Note: every value here is a machine-learned estimate of the named method's result; none was calculated or measured. Some random noise has been added.

Checked the estimated HSE06 hybrid DFT cluster binding energy (isolated neutral vacancy and dopants minus the neutral cluster) for the AlB2V cluster in diamond cubic Si and got 2.68 eV.
For a dopant-vacancy complex of composition BiV in Si-I after capturing a single Ag interstitial (remark: all defects neutral), the interstitial-to-cluster binding energy at the estimated HSE06 hybrid DFT level of theory is about 3.3 eV.
Density functional theory with estimated HSE06 hybrid DFT puts the binding energy (positive if they attract) (between neutral defects) for the Li–W complex (Li_{i}–W_{Si}) in zinc-blende GeSi (ordered alloy) at 1.38 eV.
For substitutional Sn on the Si site at the interface between HfGe and silicon(001) (remark: an idealized interface), the estimated r2SCAN meta-GGA energy of segregation (dopant at the optimal interface site minus dopant in the semiconductor) is about -0.42 eV.
